{"formula": "DyPdBi", "sg": "F-43m", "xc": "ML-revTPSS", "V/N [A^3/atom]": 24.5}